A fitted model's guesses for known or invented materials (not simulated directly)

formula  method  remark  result
junction between GaAs₁₋ₓSbₓ (x = 0.875) and InAs on InP(001)  ML-HSE06 + spin-orbit coupling  this method failed a lab check  VBO (first layer − the second layer) 0.60 eV
AlP0.25Sb0.75/In0.25Al0.25Ga0.5P0.5625Sb0.4375 on InP(001)  ML-HSE06 + spin-orbit coupling  this method failed a lab check  VBO (first layer − the second layer) 0.05 eV
I4₁/amd MoB(001) on top of Fm3̄m NaI(100)  ML-r2SCAN+rVV10 with HSE06 band edges  this method failed a lab check  n-type Schottky barrier height 1.78 eV
Al3Sc(111) on NbB(010) (CrB structure)  ML-r2SCAN+rVV10  this method failed a lab check  ideal work of separation 3.68 J/m^2